Estimates, from a fitted model

# ML-estimated mean atomic volume [Å³]; ML-estimated thermal conductivity [W m⁻¹ K⁻¹]; ML-estimated characteristic Debye temperature [kelvin]
Ga2TmZn2, 18.00 37 318
F3Ni, 11.01 4.4 394
Sr2H16C3I3N2O14, 12.32 0.9 244
In0.61Ga0.39As, 25.7 8.0 267
AgSeV, 18.23 1.2 211
InRe3C14Cl2O14, 18.20 3.8 212
C4K2NaO14Rb5Zn2, 15.49 0.9 294
CrH2C2NIF3 (P-1), 15.06 1.8 214
RuS6ScSr2, 21.2 1.3 300
Cl3CoF5GaNi2, 15.68 2.3 301
Ba2CdO3, 18.19 1.5 288
Ba3O5Zn2, 17.09 1.6 312
CsCu, 41.7 4.1 96.6
orthorhombic OSi2V (Pbam, No. 55), 12.13 14 599
F3NZn3, 11.45 3.0 425
F3LiMg, 9.81 6.8 634
AsCa2O4Rb, 16.72 1.7 330
hexagonal Nd3Sb5Se (P63/mcm, No. 193), 27.4 6.9 224
triclinic H7Na4O9V (P-1, No. 2), 10.30 1.5 407
AgAs4NdO12, 13.79 2.0 360
tetragonal LaMnO4 (I41/amd, No. 141), 14.05 3.2 375
GeSi2Ti6, 15.91 22 527
BrC12Co3GeO12, 17.74 4.2 275
Br6K2W, 31.2 0.8 127